Estimates, from a fitted model

# ML-estimated total thermal conductivity [W/(cm K)]
S2Cl2O13 = 0.020
Ba2SiTe2Se2 = 0.0075
K2Cr3SbS8 = 0.014
K3Ni3Sn4 = 0.14
MnP5S12 = 0.032
Co5Si0.7P0.3Al2 = 0.12
Ni0.8Ti0.2CoSb = 0.049
Sn5Se6S4 = 0.041
rhombohedral NaNdTi2O6 (R-3c, rhombohedral) = 0.022
RbSmV2H4CO7 = 0.017
LiGd(WO4)2 = 0.030
Sn0.076Ge0.874Se = 0.009
LiGa2AgS4 = 0.019
Eu2MoSe3O12 = 0.017
KCu3S1.9Te0.1 (C2/m) = 0.0070
Cu0.57MnSbNi0.43 = 0.20
hexagonal YGa1.5Ge0.5 (P6/mmm, hexagonal) = 0.16
Eu0.92Pr0.08Cu1.82Sb2 = 0.10
Ti4.968Ga0.16Pd0.01Ge2.862 = 0.069
monoclinic SrH4SO6 (C2/c, monoclinic) = 0.011
Cd0.76Be0.24Te = 0.021
As7Co12Na2 = 0.024
copper(II) selenate = 0.031
AgAs2 = 0.040
LaFeAs = 0.029
Ta4GeS4 (Pbam) = 0.023
Sr2LaAlO5 = 0.021
LaSi4P12 = 0.041
cubic Sb3Zn (Im-3, cubic) = 0.027
cubic TiCo0.25Rh0.75Sb (F-43m, cubic) = 0.11
LiLa0.7Lu0.3F4 = 0.034
Mn3Ge2O6 = 0.040